Estimates, from a fitted model

# ML-estimated energy gap [eV]; ML-estimated average atomic volume [Å³]; ML-estimated Knoop hardness [gigapascals]
Dy3Ga0.97As0.03S6 is 2.8 22.3 4.14
LiTa2.25P0.75Bi4O12 is 3.5 13.66 5.4
B0.05Au2.95F8 is 2.0 14.74 1.90
Na4O6 is 2.1 12.95 1.81
Ru0.8Nb0.2O2 is 0.60 10.70 13.1
Na2FeSiSe4 is 1.8 24.5 1.71
BeSnP2 is 1.6 19.68 8.1
Rb3Sb2F9 is 5.1 18.81 1.03
GeBi5.64Sb0.36Te10 is 0.20 32.6 0.79
LiAl2TlTe4 (space group I-4) is 1.8 29.8 1.49
Sc2B(VO4)3 is 3.2 12.54 7.1
Sm2.2Nd0.8SiS6Cl is 2.7 22.6 3.31
LaSr2SbO6 (space group P2_1/c) is 4.0 14.91 6.5
HfMgN2 is 2.6 11.11 18.7
GeSe0.05S0.95 is 1.6 20.9 1.44
Sn0.99Zr0.01Te2 is 0.36 31.6 0.86
K2CuRh3Se6 is 0.79 21.7 2.28
SrCaFe4O8 is 2.4 13.55 4.83
Ga2Cu2Ir4S11 is 1.1 17.32 5.5
In0.99Y0.01GaZn2O5 is 3.2 11.83 7.1
Te2P1.96B0.04O9 is 4.3 13.22 5.6
As2.92Sb0.08P4 is 0.55 21.5 3.16
Rb2CuI1.88Br0.12Cl2 is 1.6 34.1 0.82
CdGe0.75Sn0.25P2 is 1.6 22.9 6.3
Ba0.43Sr0.57CaMgAs2 (space group Cmc2_1) is 1.5 27.2 4.23
Bi0.04GaSb0.96 is 0.57 28.7 4.13
GeI1.9O0.1 is 2.2 36.0 0.89
Cs1.96Rb0.04HfCl6 is 5.5 31.2 0.82
Cu0.94K0.06W3Cl7 (space group Pn-3) is 2.3 23.9 1.89
Na2CdGeS4 (space group Pmn2_1) is 2.9 24.3 1.55
MnGa1.98La0.02S4 is 3.5 21.7 3.33
RbAgCl2 is 4.1 27.5 0.198